Crystal  Symmetry  Theory  Debye temperature of the mean phonon frequency [K]
ZnHfN2  No. 156  ML-r2SCAN  642
Mg4Sc2Ti2Nb  No. 47  ML-r2SCAN  352